Surrogate-model predictions

| Formula | Method | Remark | Work of separation [J/m²] |
|---|---|---|---|
| hexagonal YGa₂ (0001)/cubic CoSi₂ (110) stack | ML-predicted r2SCAN+rVV10 | - | 3.1 |
| AgMg(110) on VN(110) (rock salt structure) | ML-predicted r2SCAN+rVV10 | this method has passed no lab check, and failed one on pairs that react | 2.27 |
| In(101) on BaO(110) (rock salt structure) | ML-predicted r2SCAN+rVV10 | this method failed a lab check: a work of adhesion's change between two substrates | 1.05 |
| cubic Ir (111)/monoclinic CuAl (001) stack | ML-predicted r2SCAN+rVV10 | - | 4.43 |
| monoclinic NbSe₃ (10-1)/bcc W (100) stack | ML-predicted r2SCAN+rVV10 | - | 2.47 |
| Fdd2 Au2O3(010) on Fm-3m K2Se(111) | ML-predicted r2SCAN+rVV10 | - | 1.01 |
| fcc Pt (111)/orthorhombic K₂S₃ (100) stack | ML-predicted r2SCAN+rVV10 | this method failed a lab check: work of separation | 1.52 |
| fcc Ag (111)/cubic InP (110) stack | ML-predicted r2SCAN+rVV10 | this method failed a lab check: work of separation | 1.21 |
| ε-GaSe (0001)/rhombohedral Y₆WO₁₂ (10-11) stack | ML-predicted r2SCAN+rVV10 | - | 0.33 |
| tetragonal CuMnAs (001)/orthorhombic PtGeSe (010) stack | ML-predicted r2SCAN+rVV10 | this method failed a lab check: work of separation | 1.89 |
| hexagonal Ta₄AlC₃ (0001)/rhombohedral Ni₃S₂ (01-12) stack | ML-predicted r2SCAN+rVV10 | - | 3.76 |
| trigonal La₂O₂Se (01-11)/trigonal SrZn₂As₂ (10-11) stack | ML-predicted r2SCAN+rVV10 | - | 1.13 |
| Sb (0001)/MoSi-terminated Mo₃Si (001) interface | ML-predicted r2SCAN+rVV10 | this method has passed no lab check, and failed one on pairs that react | 1.52 |
| cubic ZrB₁₂ (100)/rhombohedral ZnSnF₆ (01-12) stack | ML-predicted r2SCAN+rVV10 | this method failed a lab check: work of separation | 1.09 |
| hexagonal Pm (0001)/fcc Rh (111) stack | ML-predicted r2SCAN+rVV10 | - | 4.35 |
| hexagonal Nb₄AlC₃ (0001)/B2 ErMg (111) stack | ML-predicted r2SCAN+rVV10 | - | 3.27 |
| Ir (001)/TiSi-terminated Ti₅Si₃ (0001) interface | ML-predicted r2SCAN+rVV10 | this method has passed no lab check, and failed one on pairs that react | 5.4 |
| rhombohedral BiAlO₃ (11-20)/tetragonal ZnGeP₂ (110) stack | ML-predicted r2SCAN+rVV10 | - | 1.59 |
| β-PbF₂ (110)/tetragonal Bi₂O₂Te (103) stack | ML-predicted r2SCAN+rVV10 | - | 0.42 |
| R-3m KDyS2(10-14) on P-3m1 Ag2BaS2(10-11) | ML-predicted r2SCAN+rVV10 | - | 0.71 |
| Fddd TiSi2(001) on P4/mmm Ca3BN3(110) | ML-predicted r2SCAN+rVV10 | this method failed a lab check: work of separation | 2.01 |
| cubic ZrC (100)/TiSi₂ (010) (Fddd) stack | ML-predicted r2SCAN+rVV10 | - | 2.26 |
| hexagonal Be (0001)/cubic RhSi (111) stack | ML-predicted r2SCAN+rVV10 | - | 3.58 |
| Ni (001)/PbF₂ (111) interface | ML-predicted r2SCAN+rVV10 | this method failed a lab check: a work of adhesion's change between two substrates | 0.97 |